# Learned estimates of DFT results for possibly hypothetical materials (not simulated directly)

formula, symmetry, functional, wavenumber ν̃ of the most intense IR line [1/cm]
LaSr3Bi3, "R-3, #148", ML-r2SCAN+rVV10 and r2SCAN, 110
CsSm2V2ClO12, P-1, ML-DFT (r2SCAN), 841
Cu2HgSiSe2S2, "C2, #5", ML-DFT (r2SCAN), 457
CaBe9Si3SO19, "P-1, #2", ML-r2SCAN and HSE06, 952